Values estimated by a neural network for materials that may not exist (not simulated directly).

Calculations on LiTm3Ni2P2O13 in #44 with ML-r2SCAN+U and HSE06 yield an ε_s of 11.1.
With ML-r²SCAN, we obtain for Zr5AlPd2 in #140 a direction-averaged coefficient of linear thermal expansion (CLTE) at room temperature of 9.2 ppm/K.
Calculations on S-Ag glass (21 at.% Ag, balance S) with ML-r2SCAN+rVV10 (remark: a learned potential made the glass) yield an E-modulus of 22.7 GPa.
Calculations on Mg8O7(O2) in #166 with ML-r²SCAN yield a heat of formation of -2.77 eV per atom.
Calculations on CuNiPdO4 in #19 with ML-r²SCAN yield an average electron effective mass of 2.21 m_0.
Calculations on Ba2CoAl4Ge2 in #139 with ML-r²SCAN yield an intraband plasma frequency of 2.32 eV.
Calculations on Te-S-As glass (30 at.% S and 12 at.% As, balance Te) with ML-r2SCAN+rVV10 (remark: a learned potential made the glass) yield a formation energy per atom of 0.09 eV per atom.
Calculations on P63/mmc Ti2AlN(0001) on P-421m BaSe3(001) with ML-r2SCAN+rVV10 with HSE06 band edges (remark: this method failed a lab check) yield a φ_Bn of 0.62 eV.
With ML-r2SCAN+rVV10, we obtain for C12H18Br4N2OZn in P-1 an average electron effective mass of 8.3 m_0.
With ML-HSE, we obtain for Hf3Zr4CO16 in #111 a predicted energy band gap of 5.22 eV.
With ML-r2SCAN+rVV10 with HSE06 band edges, we obtain for P-6m2 GaSe(0001) on P63/mmc MoTe2(0001) a VBO (GaSe relative to MoTe2) of -0.32 eV.
Calculations on Y5Sc5Sn2Au2 in P4/mmm with ML-r2SCAN+rVV10 yield an elastic shear modulus of 39.4 GPa.
With ML-r²SCAN, we obtain for Mg2Pt2Ga in #164 an elastic shear modulus of 46.4 GPa.
With ML-r²SCAN, we obtain for a-ZrO2 covered by crystalline Hf3Au, with 7 O/nm² at the interface (remark: a learned potential made the glass) a work of separation W_sep without relaxation of 3.90 J/m2.
Calculations on the (110) surface of TlSiGaSe4 in #33 (from the bulk band edges) with ML-r2SCAN+rVV10 yield an ionization potential of 5.73 eV.
With ML-r²SCAN, we obtain for a-SiO2/(Po,Y)O_x/a-HfO2 (Po:Y = 75:25 in the interlayer) (remark: a learned potential made the glass; this method failed a lab check; the HfO2 is largely crystalline) a ΔV_th of -0.780 V.